Machine-learning estimates, not calculations

Task: estimate the surrogate HSE06 result for C on Ga's site next to Te on P's site in cubic GaP (remark: shallow levels aren't counted).
Answer: +2/+1 level relative to the VBM 0.92 eV

Task: estimate the ML-estimated HSE06 result for substitutional As on the Si sublattice paired with Ga substituting for O in low quartz (SiO2) (remark: shallow levels aren't counted).
Answer: transition level above valence band (+2/+1) 2.2 eV

Task: estimate the ML-predicted HSE06 result for a nearest-neighbor pair of a Sc atom occupying a Zr site and O on the Hf site in Hf0.5Zr0.5O2 in hafnia's polar orthorhombic form, with Hf and Zr in alternate (001) planes (remark: shallow levels aren't counted).
Answer: transition level for -4/-5 relative to the VBM 4.37 eV

Task: estimate the ML-HSE06 result for a single P atom replacing Ga with a single Co interstitial as its nearest neighbour in zinc-blende GaAs (remark: shallow levels aren't counted).
Answer: +3/+1 ionization level above the VBM 0.24 eV

Q: What does surrogate HSE06 give for As on the Al sublattice and a vacancy left by a missing Al atom side by side in α-Al2O3 (remark: shallow levels aren't counted)?
A: The +2/+1 charge-state transition energy above the VBM is 0.79 eV.

Q: What does ML-predicted HSE06 give for Sb on Al's site next to Ti on Al's site in wurtzite AlN (remark: shallow levels aren't counted)?
A: The E(-1/-2) − E_VBM is 5.52 eV.

Q: What does surrogate hybrid DFT (HSE06) give for a vanadium interstitial defect next to a H interstitial defect in cuprous oxide [No. 224] (remark: shallow levels aren't counted)?
A: The transition level above valence band (+2/+1) is 0.19 eV.

Task: estimate the ML-predicted HSE06 result for an extra, interstitial Fe atom beside Be at a W site in 2H-WSe2 (remark: shallow levels aren't counted).
Answer: transition level above valence band (-1/-2) 0.7 eV

Task: estimate the ML-estimated HSE06 result for the nearest-neighbour configuration of the Ti-on-Mg substitution and one Co atom in an interstitial position in MgO [Fm-3m] (remark: shallow levels aren't counted).
Answer: thermodynamic +5/+4 level above the valence band 0.28 eV

Q: What does estimated HSE06 give for one B atom in place of a host Ca atom next to the O-on-F substitution in fluorite CaF2 (remark: shallow levels aren't counted)?
A: The 0/-2 thermodynamic level (from VBM) is 8.26 eV.

Task: estimate the ML-estimated HSE06 result for the H interstitial adjacent to a single Sn atom replacing Si in 4H-SiC (remark: shallow levels aren't counted).
Answer: +1/-1 level relative to the VBM 1.81 eV

Q: What does ML-estimated HSE06 give for the As_In-Nb_In pair in bixbyite In2O3 (remark: shallow levels aren't counted)?
A: The ε(+4/+2) above the valence band maximum is 1.61 eV.

Q: What does ML-HSE06 give for carbon substituting for hafnium paired with tantalum in place of one hafnium atom in baddeleyite-type HfO2 (remark: shallow levels aren't counted)?
A: The (+2/+1) level measured from the valence band maximum is 0.54 eV.

Task: estimate the surrogate HSE06 result for a nearest-neighbor pair of a Ti_Ga substitution and substitutional indium on the gallium sublattice in wurtzite GaN [P63mc] (remark: shallow levels aren't counted).
Answer: +1/0 level relative to the VBM 2.88 eV

Q: What does ML-HSE06 give for the nearest-neighbour configuration of the N-on-Si substitution and the Fe_i defect in silicon (remark: shallow levels aren't counted)?
A: The +1/0 level relative to the VBM is 0.44 eV.

Task: estimate the ML-estimated HSE06 result for Mo on Y's site next to Zr on Y's site in bixbyite Y2O3 (remark: shallow levels aren't counted).
Answer: +3/+2 level relative to the VBM 2.32 eV

Task: estimate the surrogate HSE06 result for the Si_O-H_i pair in monoclinic ZrO2 [P21/c] (remark: shallow levels aren't counted).
Answer: +7/+5 ionization level above the VBM 2.02 eV

Task: estimate the estimated hybrid DFT (HSE06) result for the complex formed by vanadium at an interstitial site and a F substitutional on O in hexagonal GeO₂ (remark: shallow levels aren't counted).
Answer: (+/0) charge transition level above the VBM 3.76 eV

Task: estimate the ML-HSE06 result for Be substituting for Hf and Zn at a site normally held by Hf on neighbouring sites in HfSiO4 [I41/amd] (remark: shallow levels aren't counted).
Answer: -1/-2 level, VBM-referenced 1.49 eV

Task: estimate the ML-estimated HSE06 result for a nearest-neighbor pair of an extra, interstitial cobalt atom and carbon at a boron site in c-BN (remark: shallow levels aren't counted).
Answer: position of the +2/+1 level above the VBM 3.22 eV

Task: estimate the ML-HSE06 result for Hf on Zn's site next to a vacancy of O in wurtzite ZnO (remark: shallow levels aren't counted).
Answer: transition level above valence band (+4/+2) 0.87 eV

Task: estimate the ML-estimated HSE06 result for a single S atom replacing C paired with an extra Cr atom between lattice sites at nearest-neighbour distance in diamond (C) (remark: shallow levels aren't counted).
Answer: transition level above valence band (-1/-2) 5.28 eV

Task: estimate the surrogate HSE06 result for an extra, interstitial Li atom beside B at an In site in InGaZnO4 [P2/m] (an ordered alloy) (remark: shallow levels aren't counted).
Answer: transition level above valence band (+2/+1) 0.09 eV

Q: What does estimated HSE06 give for Si on the O site beside substitutional In on the La sublattice in hexagonal La2O3 [P-3m1] (remark: shallow levels aren't counted)?
A: The -1/-2 level relative to the VBM is 3.66 eV.